Predictions of a model fitted to DFT for known or invented materials (not simulated directly)

La0.5Y0.5Al0.5Ga0.5O3/K0.5Na0.5TaO3 on SrTiO3(001) was studied in an ML model of a dielectric-dependent hybrid with spin–orbit coupling (remark: this method failed a lab check), where its VBM of La$_{0.5}$Y$_{0.5}$Al$_{0.5}$Ga$_{0.5}$O$_3$ relative to K$_{0.5}$Na$_{0.5}$TaO$_3$ equals 0.00 eV.
Within ML-r2SCAN with hybrid band edges, amorphous Ca$_2$Ta$_2$O$_7$/GaN (remark: a learned potential made the glass; this method failed a lab check) is found to have a CBM of Ca$_2$Ta$_2$O$_7$ relative to GaN of 1.82 eV.
monoclinic Ga₂SnTc [P2₁/c, no. 14] was studied in ML-r2SCAN+rVV10, where its formation energy equals -0.17 eV per atom.
Cobalt vacancy migration in Na$_2$CoN [P$\bar{3}$m1] (ion charge: 2, path: the easiest) was studied in ML-HSE06 on a learned potential's paths, where its E$_m$ equals 1.37 eV.